Li6MgNb2ZnO10 [P21] was studied in ML-DFT-HSE06, where its estimated band gap equals 4.99 eV. Within ML-DFT-HSE06, Li2Mn(CO3)2 [No. 166] is found to have an estimated band gap of 5.36 eV. Within ML-DFT-HSE06, RbBa6VAs3P3O24 [No. 15] is found to have an estimated band gap of 4.54 eV. LiYPuTlF8 [No. 4] was studied in ML-DFT-HSE06, where its estimated band gap equals 3.66 eV.